Estimated by a model fitted to DFT

With ML-predicted HSE06, we obtain for Mg at a site normally held by Al and a single Ta atom replacing Al on neighbouring sites in α-Al2O3 a fixed-charge binding energy (q = +1) of 1.01 eV. With ML-HSE06, we obtain for the nearest-neighbour configuration of the Ni interstitial and In at a site normally held by Zn in wurtzite ZnO a pair binding energy (In_Zn(+1) + Ni_i(0) → In_Zn–Ni_i(+1)) of 0.03 eV. With ML-HSE06, we obtain for a nearest-neighbor pair of a Fe atom at an interstitial site and Mg in place of one W atom in 2H-WS2 (P63/mmc) a complex binding energy with E_F at the conduction band's bottom of 1.69 eV. Calculations on interstitial vanadium next to Na replacing Ga in GaSb with surrogate HSE06 yield an E_bind (Na_Ga²⁻ + vanadiumᵢ¹⁺ ⇌ (Na_Ga-vanadiumᵢ)¹⁻, isolated defects minus complex) of 0.78 eV. Calculations on tin at a zinc site next to substitutional yttrium on the zinc sublattice in ZnTe (F-43m) with ML-HSE06 yield a complex binding energy with E_F at the conduction band's bottom of -0.02 eV. Calculations on Sn on the Ga site beside Ga in place of one O atom in β-Ga2O3 with estimated HSE06 yield a binding energy (positive if they attract) (Ga_O(+1) + Sn_Ga(+1) → Ga_O–Sn_Ga(+2)) of -0.14 eV. Calculations on N replacing an O atom next to substitutional P on the O sublattice in Hf0.5Zr0.5O2 in hafnia's polar orthorhombic form, with Hf and Zr in alternate (001) planes with ML-predicted HSE06 yield a binding energy (positive if they attract) (N_O(-1) + P_O(+1) → N_O–P_O(0)) of 1.25 eV. Calculations on gallium at a phosphorus site paired with a selenium atom occupying a phosphorus site in zinc-blende InP with ML-HSE06 yield a binding energy when E_F lies at the valence band's top of -0.29 eV. Calculations on the first-neighbour pair formed by a single Lu atom replacing Hf and Zr at a site normally held by Hf in ferroelectric orthorhombic HfO2 with ML-HSE06 yield a binding energy (positive if they attract) (Fermi level at mid-gap) of 0 eV. With ML-predicted HSE06, we obtain for the Zr_C substitutional defect as a nearest neighbour of Be occupying one C site in diamond a pair binding energy for a Fermi level at mid-gap of 2.82 eV. Calculations on the complex formed by a vanadium interstitial defect and a scandium dopant on a gallium site in wurtzite gallium mononitride (P6$_{3}$mc) with ML-HSE06 hybrid DFT yield an E$_{bind}$ for (Sc$_{\mathrm{Ga}}$–vanadium$_{\mathrm{i}}$)[3+] from Sc$_{\mathrm{Ga}}$[0] + vanadium$_{\mathrm{i}}$[3+] (energy released on pairing) of 0.28 eV. With ML-predicted HSE06, we obtain for substitutional C on the Al sublattice paired with a Ni interstitial in wurtzite AlN a binding energy (positive if they attract) (C_Al(-2) + Ni_i(0) → C_Al–Ni_i(-2)) of 2.54 eV. Calculations on a titanium-for-molybdenum substitution adjacent to interstitial vanadium in molybdenite (MoS₂) (P6₃/mmc, #194) with ML-DFT-HSE06 yield a pairing energy (neutral defects, positive means attraction) of 3.29 eV. Calculations on Re in place of one Si atom beside a La atom occupying a Si site in hafnon (HfSiO4) with surrogate HSE06 yield a defect-pair binding energy for La_Si(-1) + Re_Si(0) → La_Si–Re_Si(-1) of 0.21 eV. Calculations on B replacing an In atom next to substitutional Mg on the In sublattice in InGaZnO4 (P2/m) (an ordered alloy) with ML-predicted HSE06 yield a binding energy (positive if they attract) (between neutral defects) of 0.45 eV. With surrogate HSE06, we obtain for a nearest-neighbor pair of a Na atom at an interstitial site and a F atom occupying a Te site in zinc-blende CdTe (F-43m) a neutral complex dissociation energy of 0.8 eV. Calculations on the Cr_i defect as a nearest neighbour of C substituting for As in CuAu-I ordered InGaAs2 (an ordered alloy) with ML-estimated HSE06 yield a binding energy (positive if they attract) (between neutral defects) of 1.22 eV. With ML-HSE06, we obtain for substitutional S on the O site and the Mn interstitial on neighbouring sites in α-quartz GeO2 a binding energy, neutral complex from neutral partners of 0.33 eV. Calculations on a nearest-neighbor pair of an extra, interstitial Cr atom and substitutional F on the O sublattice in rutile TiO2 with estimated HSE06 yield a binding energy for E_F pinned at mid-gap of -0.01 eV. With estimated HSE06, we obtain for the O-on-N substitution next to the Fe_B substitutional defect in BN (F-43m) a binding energy of the 0 complex of 2.25 eV. Calculations on vanadium at an interstitial site adjacent to Na at an interstitial site in diamond cubic Si with surrogate hybrid DFT (HSE06) yield a binding energy of the complex (energy cost of separating the pair) for (Na_i–vanadium_i)× formed from Na_i• + vanadium_i× + e⁻ of 0.57 eV. Calculations on the nearest-neighbour pair of a single S atom replacing Ge and Te at a site normally held by Ge in diamond-cubic Ge (Fd-3m) with ML-HSE06 yield a binding energy (positive if they attract) (S_Ge(0) + Te_Ge(+2) + 2 e⁻ → S_Ge–Te_Ge(0)) of 1.67 eV. With ML-HSE06, we obtain for a nearest-neighbor pair of N substituting for O and Hf substituting for Sn in α-SnO an energy gain upon Hf_Sn(0) + N_O(-1) + h⁺ → Hf_Sn–N_O(0) of 0.22 eV. With ML-estimated HSE06, we obtain for a C_Si substitution next to a Ni_i interstitial in 4H-SiC (P63mc) an energy lowering upon pairing, C_Si(0) + Ni_i(+2) → C_Si–Ni_i(+2) of 1.08 eV. Calculations on Ca replacing an In atom paired with substitutional Zn on the In sublattice in bixbyite In2O3 with surrogate HSE06 yield a Fermi-level-dependent binding energy at mid-gap of -0.09 eV. Calculations on a complex of substitutional Sc on the Zn sublattice and Zn on the Se site in cubic ZnSe with ML-predicted HSE06 yield a stabilization energy of the pair in Sc_Zn(+1) + Zn_Se(-1) + e⁻ → Sc_Zn–Zn_Se(-1) of 0.95 eV. With ML-estimated HSE06, we obtain for a complex of a Ga_Al substitution and W replacing an Al atom in zinc-blende AlAs a binding energy (attraction positive) for Ga_Al(0) + W_Al(-1) → Ga_Al–W_Al(-1) of 0.03 eV. With ML-HSE06, we obtain for a nearest-neighbor pair of an oxygen interstitial and a sulfur atom occupying an oxygen site in monoclinic ZrO2 a binding energy (positive if they attract) (S_O(+6) + O_i(0) → S_O–O_i(+6)) of 2.41 eV. With ML-HSE06, we obtain for Mg at an Al site next to Mo replacing a La atom in rhombohedral LaAlO3 a binding energy for E_F pinned at the conduction band's bottom of -0.11 eV. Calculations on a nearest-neighbor pair of Mg on the Si site and substitutional Li on the Si sublattice in β-Si3N4 with estimated HSE06 yield a pair binding energy (Li_Si(-2) + Mg_Si(-2) → Li_Si–Mg_Si(-4)) of -1.48 eV.